Estimates for ideal, clean interfaces

According to ML-predicted r2SCAN+rVV10, a film of α-W(100) on CaCd2As2(0001) (remark: this method failed a lab check: work of separation) has an interface separation energy of 2.3 J/m^2.
At the ML-predicted r2SCAN+rVV10 level, Fm-3m Ag(100) on C2/m Sc2Si2O7(010) (remark: this method failed a lab check: work of separation) shows an interface separation energy of 0.8 J/m^2.
At the ML-predicted r2SCAN+rVV10 level, a film of PaN(111) on Nb3Se4(11-20) shows an interface separation energy of 2.3 J/m^2.
According to ML-predicted r2SCAN+rVV10, a film of Ra(110) on ZnGeAs2(110) (remark: this method failed a lab check: work of separation) has an interface separation energy of 1.5 J/m^2.
At the ML-predicted r2SCAN+rVV10 level, Bi(0001) on top of NaTaO3(010) (orthorhombic perovskite structure) (remark: this method failed a lab check: a work of adhesion's change between two substrates) shows a work of interfacial separation per unit area of 0.3 J/m^2.
At the ML-predicted r2SCAN+rVV10 level, a film of NbRu(101) on K3Bi(10-10) (remark: this method failed a lab check: work of separation) shows an interface separation energy of 1 J/m^2.
At the ML-predicted r2SCAN+rVV10 level, a film of TaB(010) on InTe(111) shows an interface separation energy of 3 J/m^2.
At the ML-predicted r2SCAN+rVV10 level, a film of YZn(100) on MnGa(001) shows an interface separation energy of 3.1 J/m^2.
According to ML-predicted r2SCAN+rVV10, a film of Mo2GaC(0001) on TiIr3(111) has an interface separation energy of 5.7 J/m^2.
At the ML-predicted r2SCAN+rVV10 level, a film of CsF(100) on CdZnTe2(001) [zincblende (100)] shows an interface separation energy of 0.3 J/m^2.
According to ML-predicted r2SCAN+rVV10, a film of KLuS2(10-14) on SrTiO3(110) has an interface separation energy of 0.8 J/m^2.
At the ML-predicted r2SCAN+rVV10 level, P-3m1 BaMg2As2(0001) on R-3m NaYS2(0001) shows an interface separation energy of 0.5 J/m^2.
At the ML-predicted r2SCAN+rVV10 level, a film of Ag2O(110) on SiO2(110) [I-42d] shows an interface separation energy of 1.6 J/m^2.
According to ML-predicted r2SCAN+rVV10, a film of LaCuOS(001) on MgBr2(0001) has an interface separation energy of 0.3 J/m^2.
At the ML-predicted r2SCAN+rVV10 level, a film of Hf(10-10) on Zn(0001) shows an interface separation energy of 2.9 J/m^2.
At the ML-predicted r2SCAN+rVV10 level, R-3m GeSb2Te4(0001) on Pmn21 Cu3AsS4(010) shows an interface separation energy of 0.3 J/m^2.
According to ML-predicted r2SCAN+rVV10, a film of CrB(010) on NiO(100) (remark: this method failed a lab check: work of separation) has an interface separation energy of 3.6 J/m^2.
According to ML-predicted r2SCAN+rVV10, Im-3m Na(100) on I-42d MgGeAs2(110) (remark: this method failed a lab check: work of separation) has an interface separation energy of 1.2 J/m^2.
At the ML-predicted r2SCAN+rVV10 level, a film of NiTe2(0001) on SrMg(111) shows an interface separation energy of 1.7 J/m^2.
According to ML-predicted r2SCAN+rVV10, Be(0001) on top of Na2O(110) (antifluorite structure) (remark: this method failed a lab check: a work of adhesion's change between two substrates) has a work of interfacial separation per unit area of 1.4 J/m^2.
According to ML-predicted r2SCAN+rVV10, Pnma PdSi(101) on I4/mcm Hf2Si(211) has an interface separation energy of 3.2 J/m^2.
According to ML-predicted r2SCAN+rVV10, I4/mcm V5Si3(110) on I41/amd Mo2N(001) has an interface separation energy of 4.2 J/m^2.
According to ML-predicted r2SCAN+rVV10, a film of Zr5Te6(10-11) on CdSnP2(110) (remark: this method failed a lab check: work of separation) has an interface separation energy of 0.9 J/m^2.
At the ML-predicted r2SCAN+rVV10 level, Pnma PdSi(101) on I41md NbP(001) shows an interface separation energy of 3.7 J/m^2.
At the ML-predicted r2SCAN+rVV10 level, P6/mmm HfB2(10-11) on P-3m1 Mg3Sb2(0001) (remark: this method failed a lab check: work of separation) shows an interface separation energy of 1.7 J/m^2.
At the ML-predicted r2SCAN+rVV10 level, a film of VB2(10-11) on Hf(10-11) shows an interface separation energy of 4.3 J/m^2.
According to ML-predicted r2SCAN+rVV10, a film of AlB2-type YSi2(10-10) on β-W(100) has an interface separation energy of 4.2 J/m^2.
According to ML-predicted r2SCAN+rVV10, a film of YSi(010) on Pb(100) has an interface separation energy of 1.4 J/m^2.
At the ML-predicted r2SCAN+rVV10 level, Pm-3m TbZn(110) on Fm-3m Co(110) shows an interface separation energy of 3.7 J/m^2.
At the ML-predicted r2SCAN+rVV10 level, P-31c Ti6O(0001) on P-6m2 GaSe(0001) (remark: this method failed a lab check: work of separation) shows an interface separation energy of 2.1 J/m^2.
At the ML-predicted r2SCAN+rVV10 level, a film of PbS(100) on Cu2O(110) shows an interface separation energy of 1.3 J/m^2.
At the ML-predicted r2SCAN+rVV10 level, a film of NiSi(111) on AuSn(0001) shows an interface separation energy of 2.5 J/m^2.